Surrogate-model predictions for possibly hypothetical materials (not calculations)

With ML-hybrid DFT (HSE06), we obtain for BeZn₂Te₃As₆Se₉ (Cc) a predicted band-gap energy of 1.38 eV. With ML-hybrid DFT (HSE06), we obtain for TiNbO₄ (titanium niobium oxide) (I-4m2) a predicted band-gap energy of 0.25 eV.